Estimated by a model fitted to DFT

We ran surrogate r2SCAN on Ga migration by the vacancy mechanism in ZrO2 (P42/nmc) (tetragonal, on Zr's site, paired with a vacancy of Zr, charge -5) and found that its long-range migration barrier is 2.61 eV.
When interstitial Cu diffusion in SiC (F-43m) (3C, charge 0) is calculated with surrogate r2SCAN, the migration energy is 1.49 eV.
When Co at an interstitial site paired with an interstitial Cr atom at nearest-neighbour distance in m-HfO2 is calculated with ML-estimated HSE06, the binding energy of the complex formed via Co_i(+2) + Cr_i(+2) → Co_i–Cr_i(+4) is -0.62 eV.
We ran estimated HSE06 on a single Fe atom replacing Al directly beside substitutional K on the Al site in wurtzite AlN and found that its defect-pair binding energy for Fe_Al(0) + K_Al(-2) → Fe_Al–K_Al(-2) is 0.35 eV.